Estimated by a model fitted to DFT

surrogate r²SCAN+rVV10 predicts that I4/mmm Gd2BiO2(001) on Pnnm In4Se3(010) (remark: this method failed a lab check: work of separation) has a work of separation of 1.3 J/m². surrogate r²SCAN+rVV10 predicts that RuAl(110) on Nb2O5(110) (B-type pentoxide structure) (remark: this method failed a lab check: a work of adhesion's change between two substrates) has a work of separation of 1.33 J/m².